ML estimates for possibly hypothetical materials (not simulated directly)

According to ML-r2SCAN, YPdZrZn [R3m, #160] has an E_form of -0.50 eV per atom.
At the ML-r²SCAN+rVV10 level, a neutral Te vacancy in SnTe [Fm-3m] (Te-rich) shows a formation energy E_f of 2.21 eV.